## Si4P6N12Se (100) [No. 217], from the bulk band edges
ML-r²SCAN results
ionization potential: 7.0 eV

## film of cubic Ir(111) on trigonal SnSe2(0001)
ML-r2SCAN+rVV10 with HSE06 band edges results
remark: this method failed a lab check
Schottky barrier Φn: 0.2 eV

## Nd9Sc6Al2GaCo3 [No. 216]
ML-r²SCAN results
remark: 4f levels left out
estimated electronic band gap: 0.0 eV

## Ca2VB5 (110) [No. 63]
ML-r²SCAN results
γ_surf: 1.5 J/m2

## Dy6Pt2O [No. 14]
ML-r²SCAN results
remark: without LO-TO splitting
highest phonon wavenumber at q = 0 (without LO–TO splitting): 292 cm⁻¹

## Pr8B4C4Cl5 [No. 14]
ML-r²SCAN results
bulk modulus K: 64 GPa

## YRh3Ge [P21/m], (001) surface
ML-r²SCAN results
γ_surf: 1.7 J/m2

## Mg8PdPt2 [No. 71]
ML-r2SCAN+rVV10 results
modulus of rigidity: 31 GPa

## Rb2BaSnTe4 [No. 121], point defect V_Ba
ML-DD-RSH-CAM results
remark: further charges may be stable
(0/-) CTL above the VBM: 0.8 eV

## NiIn2GeO6 [No. 165]
ML-PBEsol+U results
static relative permittivity: 13

## NbSe2/1L-SnSe2
ML-r2SCAN+rVV10 results
work per unit area to rigidly separate the interface: 0.3 J/m2

## ordered In2.5Ga2.5Bi3O12 [No. 230]
ML-evGW0 results
estimated electronic band gap: 4.3 eV

## Zn2Ge2Bi3Cl3O13 [No. 160], neutral point defect V_O, O-rich
ML-r²SCAN results
energy of formation: 2.4 eV

## MgSi2B12 [Cm], Mg and B on each other's sites, charge: 0
ML-r²SCAN results
total energy change on exchanging the positions of two nearby atoms: 4.3 eV

## Y2FeAuN [No. 123]
ML-r²SCAN results
formation enthalpy: -1.0 eV per atom

## CaTi2O6 [No. 162]
ML-r²SCAN results
ε∞: 5.2

## Al0.5Ga0.5P/Al0.4375Ga0.5625As0.5P0.5 on GaAs(001)
ML-HSE06+SOC results
remark: this method failed a lab check
barrier height for holes going from Al0.5Ga0.5P to Al0.4375Ga0.5625As0.5P0.5: -0.2 eV

## NiC4O4·6H2O [No. 14]
ML-r2SCAN+U results
ε∞: 2.6

## CuInTe2 [I-42d], Cu vacancy
ML-HSE06 results
remark: further charges may be stable
(0/-) CTL above the VBM: 0.0 eV

## C18H16FNO2 [No. 2]
ML-r2SCAN+rVV10 results
me*: 8 m_e

## P213 CoSi(100) on P-1 HfZrO4(001) [baddeleyite (001)]
ML-r2SCAN+rVV10 results
remark: this method failed a lab check
work of separation per unit area: 1.6 J/m2

## CaRhGa [No. 57]
ML-r²SCAN results
formation enthalpy: -0.7 eV per atom

## amorphous Sb28Se49S12W11
ML-r2SCAN+rVV10 results
remark: a learned potential made the glass
Young's modulus of elasticity: 22 GPa

## Ti3Zn2O7 (10-11) [No. 143]
ML-RPBE results
RPBE adsorption energy of S: -1.0 eV

## β-Al1.5In0.5O3–β-Al1.25In0.5Ga0.25O3 heterointerface, pseudomorphic on β-Al0.75Ga1.25O3(001)
an ML model of a dielectric-dependent hybrid+SOC results
remark: this method failed a lab check
barrier height for holes going from β-Al1.5In0.5O3 to β-Al1.25In0.5Ga0.25O3: -0.2 eV

## cubic PbSe(110) grown on trigonal CaMg2As2(0001)
ML-r2SCAN+rVV10 with HSE06 band edges results
barrier height for holes going from PbSe to CaMg2As2: -0.2 eV

## RhO2 on SiGe(110)
ML-r2SCAN with HSE06 band edges results
remark: this method failed a lab check
Schottky barrier Φn: 0.7 eV

## UReO6 [No. 7], point defect F_O, in the growth that favours it most
ML-r2SCAN with HSE06 band edges results
remark: further charges may be stable
formation energy with the Fermi level at midgap: -0.1 eV

## La3Zn3Si2Ag3Au3 [P3m1]
ML-r²SCAN results
bare plasma frequency ωpl: 3.4 eV

## Al2V2Cu3O9 (010) [No. 15], from the bulk band edges
ML-r2SCAN+U results
ionization potential: 5.1 eV

## Sr5Pt2Ag [I4/mcm]
ML-r²SCAN results
bare plasma frequency ωpl: 2.3 eV

## I41/amd GdVO4(100) on Pnma CaMnO3(010)
ML-r2SCAN+rVV10 with HSE06 band edges results
remark: 4f levels left out
barrier height for holes going from GdVO4 to CaMnO3: -0.5 eV